Output of a DFT surrogate for materials that may not exist (not first-principles results):

Calculations on Sr2Al10Ir2Au in P4/mmm with ML-r²SCAN yield a reflectivity at 450 nm of 52.3 %. Calculations on ScHf3Ti3N8 in R-3m with ML-r²SCAN yield a reflectivity at 450 nm of 29.7 %. Calculations on Ag5Mg3 in P-1 with ML-r²SCAN yield a reflectivity at 450 nm of 68.1 %. With ML-r²SCAN, we obtain for Sr5HfZn5In in Pmmn a reflectivity at 450 nm of 53.2 %. Calculations on LaAu3Zn9 in C2/m with ML-r²SCAN yield a reflectivity at 450 nm of 62.4 %. Calculations on TiCu3Zn in Cmcm with ML-r²SCAN yield a reflectivity at 450 nm of 45.9 %. With ML-r²SCAN, we obtain for CaPt2Al2 in I4/mmm a reflectivity at 450 nm of 56.6 %. With ML-r²SCAN, we obtain for Y2RhGe in P2_1/m a reflectivity at 450 nm of 43.7 %.